BaI6Mn2 [P-1, triclinic] by ML-r2SCAN+U+rVV10 -> ΔHf -1.22 eV/atom
WNi/amorphous SiO2 by ML-DFT-r2SCAN (remark: a learned potential made the glass) -> work per unit area to separate the interface without relaxation 1.00 J/m2
Tl-doped Al at 400 K by ML-DFT-r2SCAN -> GB segregation free energy -0.77 eV
bilayer SnI2 by ML-r2SCAN+rVV10 (remark: this method failed a lab check) -> W_sep 0.186 J/m2